Estimated by a model fitted to DFT

Task: estimate the ML-r2SCAN+rVV10 result for the cubic LiBr(100)/hexagonal Si3N4(10-10) interface.
Answer: ideal work of separation (W_sep) 1.2 J m-2

Task: estimate the ML-r2SCAN+rVV10 result for the cubic AcH2(110)/cubic CdTe(110) interface (remark: this method failed a lab check: work of separation).
Answer: ideal work of separation (W_sep) 1 J m-2

Task: estimate the ML-r2SCAN+rVV10 result for the cubic BaO(100)/cubic Be2C(111) interface.
Answer: ideal work of separation (W_sep) 1 J m-2

Q: What does ML-r2SCAN+rVV10 give for Ru(0001) on ZrO2(001) (baddeleyite structure) (remark: this method failed a lab check: a work of adhesion's change between two substrates)?
A: The separation work is 1.7 J m-2.

Task: estimate the ML-r2SCAN+rVV10 result for the hexagonal Hf5Ge3(0001)/rhombohedral Bi(0001) interface.
Answer: ideal work of separation (W_sep) 1.9 J m-2

Q: What does ML-r2SCAN+rVV10 give for the cubic Mo3Ge(100)/orthorhombic NiGe(001) interface?
A: The ideal work of separation (W_sep) is 3.4 J m-2.

Task: estimate the ML-r2SCAN+rVV10 result for the hexagonal La(0001)/hexagonal Hf3Al3C5(0001) interface.
Answer: ideal work of separation (W_sep) 2.3 J m-2

Task: estimate the ML-r2SCAN+rVV10 result for the tetragonal RuO2(101)/tetragonal La2Pd2O5(100) interface (remark: this method failed a lab check: work of separation).
Answer: ideal work of separation (W_sep) 1.3 J m-2

Task: estimate the ML-r2SCAN+rVV10 result for the cubic ScS(100)/cubic TiIr3(110) interface.
Answer: ideal work of separation (W_sep) 3.5 J m-2

Q: What does ML-r2SCAN+rVV10 give for P63/mmc Tc(0001) on I4/mmm NbGa3(101)?
A: The ideal work of separation (W_sep) is 4 J m-2.

Task: estimate the ML-r2SCAN+rVV10 result for the cubic TbMg(100)/tetragonal PdHg(111) interface.
Answer: ideal work of separation (W_sep) 3.2 J m-2